Estimates from a network trained on simulations for possibly hypothetical materials.

ML-r2SCAN run on Li6Th3V6Cr4 (Pmmm) finished: plasma frequency ωp = 2.01 eV
ML-r2SCAN run on Co18Cu7IrNi14 (R3m, no. 160) finished: plasma frequency ωp = 5.21 eV
ML-r2SCAN run on RhSi2Y3 (Pnma, no. 62) finished: plasma frequency ωp = 1.70 eV
ML-r2SCAN run on CuRuZr (Cmcm, no. 63) finished: plasma frequency ωp = 4.40 eV
ML-r2SCAN run on Hf2Nb3Ga5Pd5Rh5 (F-43m) finished: plasma frequency ωp = 2.35 eV
ML-r²SCAN+rVV10, from the Fermi surface run on Ba6Ge5N2 (Pmmn, no. 59) finished: average plasma frequency = 1.57 eV
ML-r2SCAN run on Ru5Sc4Zr (P4/mmm, no. 123) finished: plasma frequency ωp = 6.46 eV
ML-r2SCAN run on Au4La12RhY2 (P4mm, no. 99) finished: plasma frequency ωp = 2.44 eV
ML-r2SCAN run on S4Y3 (I-43d, no. 220) finished: r2SCAN plasma frequency = 2.45 eV
ML-r2SCAN run on Au2Ga4Sr (Pnma, no. 62) finished: plasma frequency ωp = 4.16 eV
ML-r2SCAN run on Cr3C2 (Pnma) finished: plasma frequency ωp = 2.26 eV
ML-r2SCAN run on As8RuAg2 (Cm) finished: plasma frequency ωp = 1.41 eV
ML-r2SCAN run on Ni10AgGe4Pt (P2/m) finished: plasma frequency ωp = 3.02 eV
ML-r2SCAN run on NiPt6Rh (C2/c, no. 15) finished: plasma frequency ωp = 5.17 eV
ML-r2SCAN run on Ru3Sn2Ti2 (R3m, no. 160) finished: plasma frequency ωp = 0.80 eV
ML-r2SCAN run on LaN3SbTi7Zr3 (C2/m, no. 12) finished: plasma frequency ωp = 2.25 eV
ML-r2SCAN run on LaScAl6 (P-6m2) finished: plasma frequency ωp = 4.04 eV
ML-r2SCAN run on BiGa3O7Sr2 (Pmmm, no. 47) finished: plasma frequency ωp = 2.75 eV
ML-r2SCAN run on Ba2BiMg4Si3 (P-4m2, no. 115) finished: plasma frequency ωp = 3.92 eV
ML-r2SCAN run on Al2Hf3Ir2SnZr6 (P4/mmm, no. 123) finished: plasma frequency ωp = 3.04 eV
ML-r2SCAN run on Ge4Pt3Ag (C2/m) finished: plasma frequency ωp = 4.67 eV
ML-r2SCAN run on GeMo2Ni3 (R-3m, no. 166) finished: plasma frequency ωp = 3.10 eV
ML-r2SCAN run on C10N15Sc16Y24 (P3, no. 143) finished: plasma frequency ωp = 1.70 eV
ML-r2SCAN run on YNiRh (P-62m) finished: plasma frequency ωp = 2.98 eV
ML-r2SCAN run on Ir4Zn2Al3 (I4/mmm) finished: plasma frequency ωp = 4.68 eV
ML-r2SCAN run on IrMn2Pd5 (Amm2, no. 38) finished: plasma frequency ωp = 3.80 eV
ML-r2SCAN run on B2Cr3Pt20 (P4/mmm, no. 123) finished: r2SCAN plasma frequency = 4.12 eV
ML-r2SCAN run on Fe4Ga4Mn3PdW4 (P1, no. 1) finished: plasma frequency ωp = 2.07 eV
ML-r2SCAN run on Cd16Co7Cu16IrTi16 (P4/mmm, no. 123) finished: plasma frequency ωp = 2.53 eV
ML-r2SCAN run on TiV2C3 (C2/m) finished: plasma frequency ωp = 4.56 eV
ML-r2SCAN run on ScHfIrCu (F-43m) finished: plasma frequency ωp = 4.76 eV
ML-r2SCAN run on Ba2InRh4Sb3 (P-4m2, no. 115) finished: plasma frequency ωp = 3.44 eV